Learned estimates of DFT results for real and hypothetical materials (not simulated directly).

[ML-r²SCAN and r²SCAN+rVV10] LiBa4Bi3Zn (I4/mcm): vibrational part of the static dielectric constant = 10.1
[ML-r²SCAN and r²SCAN+rVV10] CsSrCl3 (P32): vibrational part of the static dielectric constant = 4.58
[ML-r²SCAN and r²SCAN+rVV10] rubidium iridium telluride Rb₂IrTe₂ (#71): vibrational part of the static dielectric constant = 2.54
[ML-r²SCAN] Dy₂Hf₂O₇ pyrochlore: vibrational part of the static dielectric constant = 32.2
[ML-r²SCAN] PbSeO₃ (#76): vibrational part of the static dielectric constant = 19.2
[ML-r²SCAN] SrAl4O7 (P-1): vibrational part of the static dielectric constant = 5.8
[ML-r²SCAN and r²SCAN+rVV10] potassium holmium sulfide KHoS₂ (#194): vibrational part of the static dielectric constant = 6.1
[ML-r²SCAN and r²SCAN+rVV10] strontium yttrium selenide SrY₂Se₄ (#12): vibrational part of the static dielectric constant = 7.4
[ML-r²SCAN] calcium magnesium vanadium oxide CaMgV₄O₁₂ (#6): vibrational part of the static dielectric constant = 6.4
[ML-r²SCAN+U and HSE06] MnTi(PO4)2 (P21/m): vibrational part of the static dielectric constant = 6.0
[ML-r²SCAN] magnesium zinc phosphide MgZn₂P₂ (#164): vibrational part of the static dielectric constant = 14.6
[ML-r²SCAN] CaO2 (C2/c): vibrational part of the static dielectric constant = 5.6
[ML-r²SCAN] gold yttrium oxide AuYO₂ (#166): vibrational part of the static dielectric constant = 5.9
[ML-r²SCAN+U and HSE06] barium vanadium nickel fluoride Ba₄V₃Ni₂F₁₈ (#83): vibrational part of the static dielectric constant = 6.5
[ML-r²SCAN and r²SCAN+rVV10] NiSr₃Sb₂O (#107): vibrational part of the static dielectric constant = 7.9
[ML-r²SCAN+U and HSE06] CaMgFe3IrRu8O20 (P2): vibrational part of the static dielectric constant = 9.2
[ML-r²SCAN] SrAlO(BO₃) (#37): vibrational part of the static dielectric constant = 4.29
[ML-r²SCAN] holmium beryllium oxide Ho₂BeO₄ (#227): vibrational part of the static dielectric constant = 12.9
[ML-r²SCAN] Ni₂InSbO₆ (#225): vibrational part of the static dielectric constant = 8.6
[ML-r²SCAN+U and HSE06] lanthanum nickel zirconium oxide LaNiZrO₆ (#149): vibrational part of the static dielectric constant = 20.8
[ML-r²SCAN] scandium carbide Sc₄C₃ (#220): vibrational part of the static dielectric constant = 34.9
[ML-r²SCAN and HSE06] RhCeF6 (R-3): vibrational part of the static dielectric constant = 3.41
[ML-r²SCAN+U and HSE06] NaMoO4 (I41/a): vibrational part of the static dielectric constant = 4.7
[ML-r²SCAN] barium nickel thorium oxide Ba₂NiThO₆ (#12): vibrational part of the static dielectric constant = 18.9